Approximate values from a learned model for real and hypothetical materials

CuCd<sub>4</sub>S<sub>5</sub> (I-4m2, #119) | ML-r²SCAN+rVV10 | B<sub>0</sub> 67 GPa
VIn17Al18P36 (Pm) | ML-r²SCAN+rVV10 | B<sub>0</sub> 82 GPa
La2Zr6Cu3P6O33 (P21/c) | ML-r²SCAN+U | B<sub>0</sub> 117 GPa
Sb2Br5Cl (P1) | ML-r²SCAN+rVV10 | B<sub>0</sub> 9.7 GPa
C<sub>3</sub>H<sub>9</sub>Al<sub>3</sub>NO<sub>14</sub>As<sub>3</sub> (Cc, #9) | ML-r²SCAN+rVV10 | B<sub>0</sub> 42.4 GPa
BaNdInO4 (P4/nmm) | ML-DFT-r2SCAN | B<sub>0</sub> 123 GPa
Ti<sub>4</sub>MoTe<sub>8</sub> (C2/m, #12) | ML-r²SCAN+rVV10 | B<sub>0</sub> 49.8 GPa
SrCa<sub>4</sub>InAl<sub>5</sub> (P-6m2, #187) | ML-DFT-r2SCAN | B<sub>0</sub> 41.8 GPa